Machine-learning estimates for known or invented materials (not simulated directly).

When Rb4BeSnF8 [Pca21] is calculated with ML-r2SCAN, the predicted energy band gap is 4.85 eV.
We ran ML-r2SCAN+rVV10 on cubic Li3Al2Sn5Ru5Rh5 [F-43m] and found that its predicted energy band gap is 0.00 eV.
When trigonal Hf2BeW2C5 [P3m1] is calculated with ML-r2SCAN, the predicted energy band gap is 0.00 eV.
When trigonal ZrMoCSe [P-3m1] is calculated with ML-r2SCAN, the predicted energy band gap is 0.00 eV.
We ran ML-r2SCAN on orthorhombic ScCo2NSi [Cmcm] and found that its predicted energy band gap is 0.00 eV.
When Ni5GeP2 [P2/m] is calculated with ML-rev-vdW-DF2, the predicted energy band gap is 0.00 eV.
We ran ML-r2SCAN on rhombohedral CoSe2Cu [R-3m] and found that its predicted energy band gap is 0.00 eV.
When Na3Nb2Te2O12F [Cm] is calculated with ML-r2SCAN, the predicted energy band gap is 2.61 eV.
We ran ML-r2SCAN+rVV10 on triclinic In2TiS5 [P-1] and found that its predicted energy band gap is 0.88 eV.
We ran ML-r2SCAN on tetragonal Sr2MnRh3As4 [P-4m2] and found that its predicted energy band gap is 0.00 eV.
We ran ML-r2SCAN on NaPrP2S6 [P21/c] (remark: 4f levels left out) and found that its predicted energy band gap is 3.10 eV.
When GaScAs2 [I-42d] is calculated with ML-r2SCAN, the predicted energy band gap is 1.36 eV.
We ran ML-r2SCAN on orthorhombic Zr33Ge2Si13 [Pccm] and found that its predicted energy band gap is 0.00 eV.
We ran ML-r2SCAN on orthorhombic Y2AuAs [Cmcm] and found that its predicted energy band gap is 0.00 eV.
When Sr4V3Ni3Te9W9 [C2] is calculated with ML-r2SCAN+rVV10, the predicted energy band gap is 0.00 eV.
We ran ML-r2SCAN+rVV10 on orthorhombic MoNi3P3 [Pnma] and found that its predicted energy band gap is 0.00 eV.